{"formula": "Sr5Ho3In3O14", "sg": "C2/c", "case": "(110) surface", "xc": "ML-r2SCAN", "energy of filled surface states above the top of the valence band [eV]": 0.314}
{"formula": "ZnGa2Se4", "sg": "Fd-3m", "case": "(331)-oriented surface", "xc": "ML-r2SCAN", "energy of filled surface states above the top of the valence band [eV]": 0.62}
{"formula": "SrPrAgS3", "sg": "Cmcm", "case": "(011) surface", "xc": "ML-r2SCAN+rVV10", "energy of filled surface states above the top of the valence band [eV]": 0.77}
{"formula": "YIn11N12", "sg": "Cmc2_1", "case": "(100)-oriented surface", "xc": "ML-r2SCAN", "energy of filled surface states above the top of the valence band [eV]": 0.160}
{"formula": "BiBO3", "sg": "P63/mmc", "case": "(10-10) surface", "xc": "ML-r2SCAN", "energy of filled surface states above the top of the valence band [eV]": 0.188}
{"formula": "pyroxene CaMnGe2O6", "case": "(11-1)-oriented surface", "xc": "ML-r2SCAN+U", "energy of filled surface states above the top of the valence band [eV]": 0.208}
{"formula": "C14H16N2O8Ca", "sg": "P-1", "case": "(120)-oriented surface", "xc": "ML-r2SCAN+rVV10", "energy of filled surface states above the top of the valence band [eV]": 0.215}
{"formula": "CuTa2O6", "sg": "C2/m", "case": "(010)-oriented surface", "xc": "ML-r2SCAN", "energy of filled surface states above the top of the valence band [eV]": 0.199}
{"formula": "SrCuSi4O10", "sg": "P4/ncc", "case": "(102)-oriented surface", "xc": "ML-r2SCAN", "energy of filled surface states above the top of the valence band [eV]": 0.305}
{"formula": "Sr2GeO4", "sg": "Pnma", "case": "(100) surface", "xc": "ML-r2SCAN", "energy of filled surface states above the top of the valence band [eV]": 0.269}
{"formula": "Sr2ZrF8", "sg": "Pnma", "case": "(100) surface", "xc": "ML-r2SCAN", "energy of filled surface states above the top of the valence band [eV]": 0.302}
{"formula": "Zn3W2O9", "sg": "P2_1/m", "case": "(010)-oriented surface", "xc": "ML-r2SCAN", "energy of filled surface states above the top of the valence band [eV]": 0.194}
{"formula": "CaYMgNbO6", "sg": "P2_1", "case": "(001)-oriented surface", "xc": "ML-r2SCAN", "energy of filled surface states above the top of the valence band [eV]": 0.336}
{"formula": "Ca2OsH6", "sg": "Fm-3m", "case": "(221) surface", "xc": "ML-r2SCAN+rVV10", "energy of filled surface states above the top of the valence band [eV]": 0.455}
{"formula": "MgH6CSeO6", "sg": "P-1", "case": "(001)-oriented surface", "xc": "ML-r2SCAN+rVV10", "energy of filled surface states above the top of the valence band [eV]": 0.196}
{"formula": "RaCa6O(PO4)4", "sg": "R-3m", "case": "(01-12) surface", "xc": "ML-r2SCAN", "energy of filled surface states above the top of the valence band [eV]": 0.79}